Estimated by a model fitted to DFT

A nearest-neighbor pair of a Mn interstitial and Si on the O site in α-Al2O3 (R-3c) was studied in estimated HSE06, where its energy gain upon Si_O(-2) + Mn_i(+1) → Si_O–Mn_i(-1) equals 2.7 eV. Within ML-estimated r2SCAN, Co migration by the interstitial mechanism in SiC (P63mc) (4H, charge 0) is found to have a diffusion barrier of 1.5 eV. Within ML-HSE06, In substituting for Hf in the first coordination shell of C substituting for O in HfZrO4 (Pc) (an ordered alloy) is found to have an energy released by the reaction C_O(+6) + In_Hf(-1) → C_O–In_Hf(+5) of 1.65 eV. Within ML-predicted HSE06, substitutional Nb on the B sublattice next to Sr in place of one B atom in bulk hexagonal BN (remark: shallow levels aren't counted) is found to have a +3/+2 ionization level above the VBM of 0.08 eV. Substitutional Re on the Mo site with substitutional Sb on the Mo site as its nearest neighbour in 2H-MoS2 was studied in estimated HSE06, where its energy released by the reaction Re_Mo(+1) + Sb_Mo(-1) → Re_Mo–Sb_Mo(0) equals 0.36 eV. The La_Al-Si_Al complex in wurtzite AlN (P63mc) was studied in ML-predicted HSE06, where its neutral complex dissociation energy equals 0.49 eV. Ba on Ge's site next to N on O's site in quartz-type GeO2 was studied in surrogate HSE06 (remark: shallow levels aren't counted), where its +2/+1 thermodynamic level (from VBM) equals 1.33 eV. Within ML-estimated HSE06, an extra, interstitial copper atom next to an extra, interstitial lithium atom in α-quartz SiO2 (P3221) is found to have a reaction energy gain for Cu_i(-1) + Li_i(+1) → Cu_i–Li_i(0) of 1.95 eV. An interstitial O atom as a nearest neighbour of an extra N atom between lattice sites in wurtzite GaN was studied in ML-predicted HSE06, where its equilibrium binding energy at mid-gap equals 1.32 eV. Interstitial Sb atoms with charge +3 in ZnTe (zinc-blende) was studied in ML-predicted r2SCAN, where its diffusion barrier equals 1.09 eV. Ge_i, q = 0 in tetragonal ZrO2 was studied in estimated HSE06, where its migration energy equals 1.25 eV. Within ML-HSE06, a Ni atom occupying a Ga site beside Fe on the Ga site in monoclinic Ga2O3 (remark: shallow levels aren't counted) is found to have a transition level above valence band (+2/+1) of 0.34 eV. Zn on Ce's site next to interstitial Li in ceria (CeO2) (Fm-3m) was studied in ML-estimated HSE06 (remark: shallow levels aren't counted), where its thermodynamic charge transition level (+2/+1) from the valence band equals 0.46 eV. The +1 state of interstitial Ta atoms in zinc-blende CdTe was studied in ML-predicted r2SCAN, where its energy barrier for diffusion (excluding formation) equals 0.95 eV. Within estimated r2SCAN, vacancy-mediated iodine diffusion in GaAs (F-43m) (zinc-blende, on As's site, paired with a vacancy of As, charge -1) is found to have a hopping barrier for long-range diffusion of 3.13 eV. Vacancy-assisted Zr on Ca sites (with V_Ca) in the 0 charge state in CaF2 (fluorite-type) was studied in ML-HSE06, where its activation energy for migration equals 2.66 eV. A Ba_Hf substitution paired with Te in place of one O atom in monoclinic HfO2 was studied in ML-predicted HSE06, where its association energy for Ba_Hf(-2) + Te_O(+2) → Ba_Hf–Te_O(0) equals 2.39 eV. Within ML-predicted HSE06, B occupying one Si site next to C substituting for Si in β-Si3N4 is found to have a binding energy of the pair in charge state -1 of 0.07 eV. Within ML-predicted HSE06, Ge on Ga's site next to N on As's site in CuAu-I ordered InGaAs2 (an ordered alloy) is found to have a binding energy of the pair in charge state +1 of -0.14 eV. Within ML-estimated HSE06, interstitial F immediately neighbouring O substituting for C in diamond (remark: shallow levels aren't counted) is found to have a ε(+1/0) − E_V of 1.85 eV. Within ML-estimated HSE06, the nearest-neighbour pair of an extra Li atom between lattice sites and N at a site normally held by Si in zinc-blende SiGe (an ordered alloy) (remark: shallow levels aren't counted) is found to have a ε(+1/0) above the valence band maximum of 0.04 eV. Within ML-estimated HSE06, the nearest-neighbour pair of Zr occupying one Mg site and the Al-on-Mg substitution in rock-salt MgO (remark: shallow levels aren't counted) is found to have a thermodynamic charge transition level (+1/0) from the valence band of 6.34 eV. Al at a site normally held by Si and Au occupying one Si site side by side in silicon was studied in ML-HSE06, where its fixed-charge binding energy (q = 0) equals 1.14 eV. Within estimated HSE06, substitutional gallium on the germanium sublattice paired with a nitrogen atom at an interstitial site in diamond-cubic Ge (Fd-3m) (remark: shallow levels aren't counted) is found to have an energy of the 0/-1 transition above the valence band top of 0.7 eV. Within ML-estimated r2SCAN, interstitially diffusing Ta [+3] in rhombohedral LaAlO3 is found to have a kinetic barrier to long-range diffusion of 2.15 eV. A complex of Al substituting for In and La in place of one In atom in bixbyite In2O3 was studied in ML-estimated HSE06, where its binding energy (positive if they attract) (Al_In(+1) + La_In(0) → Al_In–La_In(+1)) equals 0.37 eV. Cl_O bound to a nearest-neighbour O vacancy [+3] in Sc2O3 (bixbyite) was studied in estimated r2SCAN, where its migration barrier equals 1.83 eV. Within estimated HSE06, interstitial F next to interstitial O in bulk 2H-WSe2 (remark: shallow levels aren't counted) is found to have a E(0/-1) − E_VBM of 0.05 eV. Within ML-r2SCAN, the In interstitial in charge state +1 in WS2 (P63/mmc) (bulk 2H) is found to have a long-range migration barrier of 1.43 eV. Ge in place of one Ti atom paired with N in place of one O atom in anatase (TiO2) was studied in ML-predicted HSE06, where its binding energy associated with Ge_Ti(0) + N_O(-1) → Ge_Ti–N_O(-1) equals 0.16 eV. Si on N moving with a neighbouring V_N in TiN (Fm-3m) (rock-salt) was studied in estimated r2SCAN, where its migration energy equals 4.03 eV. Within surrogate HSE06, Ge on Ga's site next to a vacancy of Sb in zinc-blende GaSb is found to have a pair binding energy (Ge_Ga(+1) + v_Sb(+1) → Ge_Ga–v_Sb(+2)) of 0.28 eV.